Estimated by a model fitted to DFT

At the ML-estimated r²SCAN+rVV10 level, a K(110)/Ti2AlC(0001) junction shows an interface separation energy of 0.9 J/m².

At the ML-estimated r²SCAN+rVV10 level, TiN(001) on ZrO2(110) (polar orthorhombic hafnia structure) (remark: this method failed a lab check: a work of adhesion's change between two substrates) shows a work of interfacial separation per unit area of 1.3 J/m².

At the ML-estimated r²SCAN+rVV10 level, I4/m Nb5Te4(110) on Fm-3m NaH(100) (remark: this method failed a lab check: work of separation) shows an interface separation energy of 0.4 J/m².

At the ML-estimated r²SCAN+rVV10 level, a TbZn(100)/Co2MnAl(110) junction shows an interface separation energy of 3.3 J/m².

According to ML-estimated r²SCAN+rVV10, R-3 Mo3Te4(10-11) on C2/m Pt3Si(110) has an interface separation energy of 1.4 J/m².

At the ML-estimated r²SCAN+rVV10 level, a HoMg(100)/ZrMo2(100) junction shows an interface separation energy of 3.5 J/m².

According to ML-estimated r²SCAN+rVV10, a W2C(101)/ZnAl2S4(111) junction (remark: this method failed a lab check: work of separation) has an interface separation energy of 2.4 J/m².

According to ML-estimated r²SCAN+rVV10, R-3m PdCoO2(01-12) on P6/mmm SrAg5(10-10) has an interface separation energy of 2 J/m².

At the ML-estimated r²SCAN+rVV10 level, a Bi2TeO6(010)/SrBi2Ta2O9(100) junction shows an interface separation energy of 2.5 J/m².

According to ML-estimated r²SCAN+rVV10, a ScPd3(110)/rhombohedral LaAlO3(10-14) junction (remark: this method failed a lab check: work of separation) has an interface separation energy of 1.9 J/m².

At the ML-estimated r²SCAN+rVV10 level, Pnma GdAlO3(110) on R3m InSe(0001) shows an interface separation energy of 0.3 J/m².

At the ML-estimated r²SCAN+rVV10 level, P42/mnm IrO2(110) on Pm-3m Ti3AlN(110) shows an interface separation energy of 5.9 J/m².

According to ML-estimated r²SCAN+rVV10, a Ge4As2Te7(0001)/Sb2Te2Se(0001) junction has an interface separation energy of 0.3 J/m².

According to ML-estimated r²SCAN+rVV10, a LiPb(11-20)/LuS(100) junction has an interface separation energy of 0.8 J/m².

At the ML-estimated r²SCAN+rVV10 level, a ScSe(100)/NiAl(110) junction shows an interface separation energy of 1.5 J/m².

At the ML-estimated r²SCAN+rVV10 level, AgMg(110) on CaSnO3(001) (orthorhombic perovskite structure) (remark: this method failed a lab check: a work of adhesion's change between two substrates) shows a work of interfacial separation per unit area of 1.8 J/m².